Estimates for ideal, clean interfaces

According to ML-estimated r2SCAN+rVV10, HoMg (100) (Pm3̄m) on top of PtGe (001) (Pnma) has a work of separation W_sep of 3.4 J m-2.

According to ML-estimated r2SCAN+rVV10, Au (100) (Fm3̄m) on top of MgGeP₂ (101) (I4̄2d) (remark: this method failed a lab check: work of separation) has a work of separation W_sep of 1.7 J m-2.